H7TaO6 (R3), neutral hydrogen vacancy (VH), H-rich | ML-DFT-r2SCAN | change in total magnetization: 1.0 μB
RbCu4Se3 (rubidium copper selenide) (P4/mmm), neutral rubidium vacancy (VRb), Rb-rich | ML-DFT-r2SCAN | change in total magnetization: 0.0 μB
CaGe7N10 (Pc), neutral nitrogen vacancy (VN), N-rich | ML-DFT-r2SCAN | change in total magnetization: 1.0 μB
KNbP2O6(P2O7) (P212121), neutral oxygen vacancy (VO), O-rich | ML-DFT-r2SCAN | change in total magnetization: 0.0 μB
Sc2SeO2 (Immm), neutral scandium vacancy (VSc), Sc-rich | ML-DFT-r2SCAN | change in total magnetization: 1.3 μB
AgAl2 intermetallic (Fm-3m), neutral aluminum vacancy (VAl), Al-rich | ML-DFT-r2SCAN | change in total magnetization: 0.0 μB
Gd3AlO6 (gadolinium aluminum oxide) (Cmc21), neutral aluminum vacancy (VAl), Al-rich | ML-DFT-r2SCAN | change in total magnetization: 1.1 μB
CsAs5S8 (C2/m), neutral arsenic vacancy (VAs), As-rich | ML-DFT-r2SCAN | change in total magnetization: 0.9 μB
Sr3Ir (Imm2), neutral Ir vacancy, Ir-rich | ML-DFT-r2SCAN | change in total magnetization: 0.0 μB
Ti5Si (titanium silicide) (Cmmm), neutral silicon vacancy (VSi), Si-rich | ML-DFT-r2SCAN | change in total magnetization: 0.0 μB
PbGeO4 (I41/a), neutral O vacancy, O-rich | ML-DFT-r2SCAN | change in total magnetization: 0.0 μB
Hf(CS2)2 (Pn-3m), neutral carbon vacancy (VC), C-rich | ML-DFT-r2SCAN | change in total magnetization: 0.5 μB
La2MnCo3Ge4 (lanthanum manganese cobalt germanide) (P-4m2), neutral germanium vacancy (VGe), Ge-rich | ML-DFT-r2SCAN | change in total magnetization: 0.5 μB
IrC (iridium carbide) (Fm-3m), neutral carbon vacancy (VC), C-rich | ML-DFT-r2SCAN | change in total magnetization: 0.0 μB
TbInGaCu2Rh5 (Pmmm), neutral copper vacancy (VCu), Cu-rich | ML-DFT-r2SCAN (remark: 4f moments left out) | change in total magnetization: 0.0 μB
Ca2GeO4 (Cmc21), neutral oxygen vacancy (VO), O-rich | ML-DFT-r2SCAN | change in total magnetization: 0.0 μB
Co2Cu5 (P63/mmc), neutral Co vacancy, Co-rich | ML-DFT-r2SCAN | change in total magnetization: 0.5 μB
VLi2 intermetallic (P6/mmm), neutral vanadium vacancy (Vac_V), V-rich | ML-DFT-r2SCAN | change in total magnetization: 1.9 μB
Ba2NiWO6 (Immm), neutral W vacancy, W-rich | ML-r²SCAN+U | change in total magnetization: 0.5 μB
Al5Sn7 (I4mm), neutral Al vacancy, Al-rich | ML-DFT-r2SCAN | change in total magnetization: 0.0 μB
Ni18Ag3Sn2Pd12Pt (I4mm), neutral palladium vacancy (VPd), Pd-rich | ML-DFT-r2SCAN | change in total magnetization: -0.2 μB
ordered ZnSe0.75Te0.25 (P-43m), neutral selenium vacancy (VSe), Se-rich | ML-DFT-r2SCAN | change in total magnetization: 0.0 μB
C9H18ClNO2 (P21), neutral oxygen vacancy (VO), O-rich | ML-DFT-r2SCAN | change in total magnetization: 0.0 μB
V2Co (I4/mcm), neutral V vacancy, V-rich | ML-DFT-r2SCAN | change in total magnetization: 0.5 μB